formula, space group, method, remark, result
Ti5Sn3 on a diamond(100) substrate, -, ML-r2SCAN, -, interface energy E_int 3.01 J/m^2
(110)-oriented Ti2Nb4C3S3 surface, C2/c, ML-r2SCAN, -, energy of adsorption of H2O (r²SCAN meta-GGA) -0.97 eV
ScInCo4Ru2O2, P4/mmm, ML-r2SCAN, -, estimated band gap 0.00 eV
Fm-3m CaF2(111) on P-62m Pd2Si(10-10), -, ML-r2SCAN+rVV10, this method failed a lab check, work of separation 0.63 J/m^2
Mg15Hf16RuN32, P-4m2, ML-r2SCAN, -, G-modulus 165 GPa
(102)-oriented V3W3B4 surface, Amm2, ML-r2SCAN, -, work function φ 4.67 eV
KUO3, Pm-3m, ML-r2SCAN+U, -, estimated band gap 2.56 eV
La(001) on SrSnO3(001), -, ML-r2SCAN+rVV10, this method failed a lab check, work of separation 3.48 J/m^2